formula	symmetry	case	theory	remark	result
PdTe<sub>2</sub>Cl<sub>2</sub>	C2/m	-	ML-HSE06	-	predicted bandgap 0.41 eV
a-Si<sub>0.58</sub>Al<sub>0.42</sub>O<sub>1.63</sub>N<sub>0.1</sub>	-	-	ML-r²SCAN with HSE06's shift	a learned potential made the glass; this method failed a lab check	predicted Tauc gap 6.17 eV
MgLi<sub>6</sub>Br<sub>8</sub>	Fm-3m	-	ML-r²SCAN, quasi-harmonic to first order	-	α<sub>V</sub>/3 at 300 K (r2SCAN) 37.4 ppm/°C
a-Te<sub>75</sub>Se<sub>15</sub>Ba<sub>10</sub>	-	-	ML-r²SCAN+rVV10	a learned potential made the glass	E<sub>form</sub> -0.14 eV atom⁻¹
HfO<sub>2</sub>/Mg<sub>3</sub>Be interface	-	-	ML-r²SCAN	a learned potential made the glass; this method failed a lab check	metal gate effective work function 3.31 eV
Ca/β-Ga<sub>2</sub>O<sub>3</sub>(001) metal-semiconductor junction	-	-	ML-r²SCAN	-	interfacial energy -5.75 J m⁻²
KSmS<sub>2</sub>(10-14) deposited on Si(110)	-	-	ML-r²SCAN+rVV10 with HSE06 band edges	4f levels left out	hole barrier from KSmS<sub>2</sub> into Si -1.82 eV
GaLiSe<sub>2</sub>	P-4m2	(001) surface plane	ML-r²SCAN+rVV10	-	ionisation energy 4.47 eV